| formula | space group | system | functional | result |
|---|---|---|---|---|
| monoclinic Rb2MoO3(TeO3) | C2/m | evaluated at temperature T = 300 K | ML-r²SCAN | median heat-carrier lifetime 3.37 ps |
| tetragonal BaSrIr2N2 | P-4m2 | - | ML-r²SCAN | elastic modulus c44 35.8 GPa |